Estimated by a model fitted to DFT

With ML-predicted HSE06, we obtain for the Na_Ge substitutional defect with Si at a site normally held by O as its nearest neighbour in rutile GeO2 a binding energy (attraction positive) for Na_Ge(-3) + Si_O(+2) → Na_Ge–Si_O(-1) of 3.79 eV.

Calculations on a Cu atom occupying a Zr site next to P substituting for O in monoclinic ZrO2 (space group P21/c) with surrogate HSE06 yield a binding energy (positive if they attract) (between neutral defects) of 5.81 eV.

Calculations on the V_Ge-N_i pair in SiGe, ordered as zinc blende (the real alloy is random) with ML-predicted HSE06 yield a defect-pair binding energy for v_Ge(0) + N_i(+1) → v_Ge–N_i(+1) of 2.55 eV.

Calculations on the nearest-neighbour configuration of the O monovacancy and As occupying one N site in sinoite (Si2N2O) with surrogate HSE06 (remark: shallow levels aren't counted) yield a +2/+1 level, VBM-referenced of 1.14 eV.

Calculations on a nearest-neighbor pair of Na replacing a C atom and substitutional B on the C sublattice in diamond (C) with estimated HSE06 (remark: shallow levels aren't counted) yield a transition level above valence band (-2/-3) of 4.61 eV.

Calculations on Zn substituting for Sn neighboring vanadium at an interstitial site in rutile tin dioxide with ML-predicted HSE06 hybrid DFT yield a pair binding energy (neutral pair from neutral constituents, positive if bound) of 5.89 eV.

Calculations on Ge at a site normally held by Zr as a nearest neighbour of Ca occupying one Hf site in HfZrO4 (space group Pc) (an ordered alloy) with ML-HSE06 yield a binding energy (positive if they attract) (Ca_Hf(0) + Ge_Zr(0) → Ca_Hf–Ge_Zr(0)) of 0.8 eV.

Calculations on migration of interstitial tin in Sc2O3 (space group Ia-3) (bixbyite, charge +2) with ML-HSE06 yield a migration energy of 1.68 eV.

Calculations on Li on C's site next to interstitial N in 4H-SiC with ML-HSE06 yield a complex binding energy, Li_C(+1) + N_i(0) → Li_C–N_i(+1) of 2.82 eV.

With ML-HSE06, we obtain for the first-neighbour pair formed by a single As atom replacing Hf and N occupying one O site in monoclinic HfO2 a binding energy for As_Hf(-3) + N_O(-1) → As_Hf–N_O(-4) of -0.63 eV.

Calculations on Sc on Ga's site next to interstitial Cu in zinc-blende GaAs with surrogate HSE06 (remark: shallow levels aren't counted) yield a +1/-1 level, VBM-referenced of 1.33 eV.

Calculations on the Br_N-P_Si complex in β-Si3N4 with surrogate HSE06 (remark: shallow levels aren't counted) yield an energy of the +3/+1 transition above the valence band top of 1.67 eV.

Calculations on zinc on the indium site beside substitutional arsenic on the oxygen sublattice in bixbyite In2O3 (space group Ia-3) with estimated HSE06 yield a stabilization energy of the pair in As_O(0) + Zn_In(-1) → As_O–Zn_In(-1) of 0.86 eV.

Calculations on Se replacing an O atom beside an Al atom occupying a Ga site in beta-Ga2O3 with ML-HSE06 yield a binding energy of the complex formed via Al_Ga(0) + Se_O(+4) + 2 h⁺ → Al_Ga–Se_O(+6) of 0.41 eV.

With ML-HSE06, we obtain for the Al_Si-Bi_Si pair in silicon a E_B (neutral) of 1.78 eV.

With ML-r2SCAN, we obtain for Ca_B + V_B complex in charge state -4 in zinc-blende BAs an activation energy for migration of 3.76 eV.

Calculations on Be on La's site next to interstitial Fe in hexagonal La2O3 with ML-estimated HSE06 (remark: shallow levels aren't counted) yield a thermodynamic +1/0 level above the valence band of 2.8 eV.

With ML-HSE06, we obtain for Te atom at an interstitial site, q = +2 in ZnO (space group P63mc) (wurtzite) a migration barrier of 0.89 eV.

Calculations on Ge occupying one Ga site in the first coordination shell of substitutional Cl on the N site in α-GaN with surrogate HSE06 (remark: shallow levels aren't counted) yield a transition level for +3/+1 relative to the VBM of 2.09 eV.

Calculations on the Hf_Al substitutional defect as a nearest neighbour of Re occupying one Al site in α-Al2O3 with ML-predicted HSE06 (remark: shallow levels aren't counted) yield an energy of the -1/-2 transition above the valence band top of 7.35 eV.

With ML-HSE06, we obtain for S_Te + V_Te complex, q = +1 in CdTe (space group F-43m) (zinc-blende) a migration energy of 1.46 eV.

With ML-estimated HSE06, we obtain for As on Sr's site next to a vacancy of O in tetragonal SrTiO3 a complex binding energy for total charge -1 of 0.76 eV.

With estimated HSE06, we obtain for the Ca_Ga-Zn_Ga pair in zinc-blende GaP (space group F-43m) (remark: shallow levels aren't counted) a position of the -1/-2 level above the VBM of 0.36 eV.

Calculations on Ca on Y's site next to interstitial Fe in cubic Y2O3 with surrogate HSE06 yield a binding energy (positive if they attract) (Ca_Y(-1) + Fe_i(+1) → Ca_Y–Fe_i(0)) of 0.51 eV.

With estimated HSE06, we obtain for a complex of one Zr atom in place of a host Ga atom and a single Na atom replacing In at nearest-neighbour separation in crystalline InGaZnO4, with Ga and Zn ordered in rows an association energy for Na_In(-2) + Zr_Ga(+1) → Na_In–Zr_Ga(-1) of 0.78 eV.

Calculations on a single W atom replacing Zn immediately neighbouring C substituting for S in zinc-blende ZnS with ML-predicted HSE06 yield a pair binding energy at total charge -1 of 1.77 eV.

Calculations on a nearest-neighbor pair of nitrogen substituting for tellurium and substitutional carbon on the tellurium sublattice in zinc-blende ZnTe with ML-HSE06 yield an association energy for C_Te(0) + N_Te(-1) → C_Te–N_Te(-1) of 0.18 eV.

With ML-HSE06, we obtain for the first-neighbour pair formed by a single O vacancy and interstitial F in α-quartz SiO2 a binding energy (positive if they attract) (v_O(+2) + F_i(-1) → v_O–F_i(+1)) of 4.79 eV.

Calculations on interstitial Co immediately neighbouring one Zr atom in place of a host Ti atom in anatase TiO2 with ML-estimated HSE06 yield a binding energy (positive if they attract) (Fermi level at the host's own trapped hole's level) of -0.02 eV.

Calculations on the Mg_Si-Y_Si complex in hafnon (HfSiO4) with ML-HSE06 yield a defect-pair binding energy for Mg_Si(+1) + Y_Si(+1) → Mg_Si–Y_Si(+2) of 0.86 eV.

With ML-HSE06, we obtain for a pair made of a substitutional vanadium dopant and a substitutional Si dopant in diamond-cubic Ge a complex binding energy for neutral pair from neutral constituents (energy cost of separating the pair) of -0.02 eV.

Calculations on Y occupying one B site immediately neighbouring a single W atom replacing B in BN (space group F-43m) with ML-HSE06 yield an energy released by the reaction W_B(-1) + Y_B(0) → W_B–Y_B(-1) of 0.83 eV.